Calculated results with some random noise added

At the approximate HSE06 level, F(O) diffusing via V(O) [+3] in La2O3 (P-3m1) (hexagonal) (remark: The guest and the vacancy have formal charges of one sign, so they may repel, and be kept together only by the definition) shows a migration enthalpy (within the (0 0 1) plane) of 0.25 eV.
At the approximate r2SCAN level, interstitially diffusing W in the +6 charge state in SrTiO3 (tetragonal) (remark: In r2SCAN a form with the displaced host atom further from the guest, or the host further rearranged, lies up to 0.1 eV below the lowest compact form) shows a migration barrier (in all three dimensions) of 3.52 eV.
At the approximate HSE06 level, Co migration by the interstitial mechanism in ZnS (F-43m) (zinc-blende, charge +1, unpaired electrons: 2) shows an activation energy for migration (in all three dimensions) of 1.09 eV.
At the approximate HSE06 level, interstitial Ru carrying total charge +1 in orthorhombic YF3 (unpaired electrons: 1) shows a kinetic barrier to long-range diffusion (along [0 1 0]) of 1.1 eV.
According to approximate HSE06, substitutional Se on the S sublattice diffusing with a S vacancy with charge 0 in MoS2 (P63/mmc) (bulk 2H) (remark: At the highest saddle the closed shell isn't the lowest electronic state; If the spin changes on the way, to 2 unpaired electrons, the barrier in r2SCAN could be as low as 2.49 eV; If the spin changes on the way, to 2 unpaired electrons, the barrier in HSE06 could be as low as 2.41 eV) has a kinetic barrier to long-range diffusion (within the (0 0 1) plane) of 3.18 eV.
According to approximate r2SCAN, Cl migration by the vacancy mechanism in Y3Al5O12 (Ia-3d) (garnet, on O's site, paired with a vacancy of O, charge +1) (remark: At the highest saddle the closed shell isn't the lowest electronic state) has an energy barrier for diffusion (excluding formation) (in all three dimensions) of 3.77 eV.
According to approximate r2SCAN, Zr_Ni with a neighbouring V_Ni in NiSi (orthorhombic) has an energy barrier for diffusion (excluding formation) (along [0 1 0]) of 2.12 eV.
At the approximate HSE06 level, the In interstitial in charge state +3 in monoclinic ZrO2 shows a migration enthalpy (within the (-1 0 2) plane) of 2.08 eV.
At the approximate HSE06 level, interstitial Br diffusion in ZnTe (F-43m) (zinc-blende, charge +1) (remark: The final single points moved r2SCAN's barrier by -0.15 eV, so it depends on the k-points, or on which electronic state a run finds) shows a hopping barrier for long-range diffusion (in all three dimensions) of 0.84 eV.
According to approximate r2SCAN, Ru on interstitial sites with charge +2 in 4H-SiC has a migration barrier (within the (0 0 1) plane) of 3.12 eV.
According to approximate r2SCAN, Ni in interstitial configuration with charge 0 in silicon has a diffusion barrier (in all three dimensions) of 0.09 eV.
At the approximate r2SCAN level, the Ti interstitial with charge +2 in GeO2 (α-quartz) (remark: At the highest saddle the closed shell isn't the lowest electronic state) shows a rate-limiting migration barrier (in all three dimensions) of 2.06 eV.